Estimates, from a fitted model

ML-estimated band gap [electron volts]
SmH18Br3O9: 5.36
Au2Eu3Se8Sn2: 1.51
Cs2N4O14Sr3 (P2_12_12_1, no. 19): 4.28
HgBr0.4F0.6: 2.49
K2SnSrTe4: 1.52
Sm3Lu4Ni3As3O9: 0.86
TaCu3Se3.92S0.08: 2.37
Ba2LiGaO4: 4.93
Mn6PS5Br: 2.03
In0.9Ga0.1Se: 1.35
CuIn0.66Ga0.34S2: 1.73
O6RbScSi2: 6.43
Dy0.5Bi0.5AsO4 (I4_1/amd, no. 141): 3.79
GeTe4Zn2: 0.87
Pr2TeO1.4S0.6: 2.35
AlF6LiMg: 12.54